VMnTi2 (P4/mmm) was studied in ML-r²SCAN, where its permittivity at 633 nm (ε1) equals 6.1. The V_{Cu}^0 defect in Pt11Cu6Ga4Ti4 (Ibam) (Cu-rich growth conditions) was studied in ML-r²SCAN, where its unrelaxed formation energy equals 0.72 eV. PdRuSb2 (Pnnm) was studied in ML-r²SCAN, where its formation energy with spin-orbit coupling equals -0.29 eV/atom. Within ML-r²SCAN, Co7Ti5TaSi10 (P2/m) is found to have a vibrational free energy (50 K) of 51.0 meV/atom.